# Predictions of a model fitted to DFT for possibly hypothetical materials

ML-DFT-r2SCAN predicts that BaTa2O6 in P-31m (at 300 K) has an isotopically pure lattice thermal conductivity of 3.3 W/m·K.

ML-r2SCAN+rVV10 gives K4MgVCdS6 in I-4m2 (temperature: 300) an isotopically pure average lattice thermal conductivity at 300 K (r2SCAN, BTE) of 0.99 W/m·K.